However they are worded, all statements below give machine-learned estimates of the named method's results, not calculations or measurements. Some random noise has been added.

The estimated r2SCAN value of the segregation energy per dopant atom for Ca on SiGe(001) with an extra Zr atom between lattice sites at the interface (remark: an idealized interface) is -1.18 eV.
This section concerns the P_Si substitutional defect in the interfacial region of Os/Si(110) (remark: an idealized interface), whose dopant segregation energy (best interface site relative to the semiconductor interior, negative if the interface is preferred) in estimated r2SCAN is -0.9 eV.
For the energy of segregation (dopant at the optimal interface site minus dopant in the semiconductor) for Cl at an interstitial site at the junction of amorphous Ti0.6Zn0.4O1.6 and SiGe(001) (remark: an idealized interface; a learned potential made the glass), the estimated r2SCAN value is -3.7 eV.
For Bi substituting for Ge at the interface that Ge(001) forms with Rh (remark: an idealized interface), estimated r2SCAN gives the best-site segregation energy as about -1.3 eV.
With the estimated r2SCAN functional, the segregation energy (energy change on moving the dopant from inside the semiconductor to its most stable interface site) for an interstitial Li atom at an interface site in the RhGa/Si(111) stack (remark: an idealized interface) works out to -0.8 eV.
In this work, the segregation energy (minimum dopant energy over interface sites minus its energy within the semiconductor) for a single Se atom replacing Si at the interface of Al on Si(110) (remark: an idealized interface) at the estimated r2SCAN level is -2.41 eV.
For the Pt_i defect placed at the TiSe-on-Si(001) interface (remark: an idealized interface), the segregation energy (negative when the best interface site is more stable than a site inside the semiconductor) expected from estimated r2SCAN is about -2.65 eV.
In this work, the segregation energy (minimum dopant energy over interface sites minus its energy within the semiconductor) for the ZrSi2/Si(110) interface with substitutional Sn on the Si site (remark: an idealized interface) at the estimated r2SCAN level is -0.19 eV.
The table lists the estimated r2SCAN dopant segregation energy (best interface site relative to the semiconductor interior, negative if the interface is preferred) for one Sc atom in an interstitial position at the amorphous Sn0.6Zn0.4O1.6/Si(001) interface (remark: an idealized interface; a learned potential made the glass) as about -4.8 eV.
Our estimated r2SCAN estimate of the dopant segregation energy (best interface site relative to the semiconductor interior, negative if the interface is preferred) for an interstitial Cl atom at the interface of Si(001) with an overlayer of Ta2Co (remark: an idealized interface) is -3.2 eV.
We consider the ErZn12/SiGe(110) heterointerface hosting Co at an interstitial site (remark: an idealized interface), for which the estimated r2SCAN minimum segregation energy (interface minus semiconductor interior, at the most favourable site) is -1.32 eV.
Question: For Cu at an interstitial site at the interface that Ge(001) forms with Rh2Sn (remark: an idealized interface), what is the dopant segregation energy (positive if the dopant prefers the semiconductor interior to every interface site) in estimated r2SCAN? Answer: -0.90 eV.
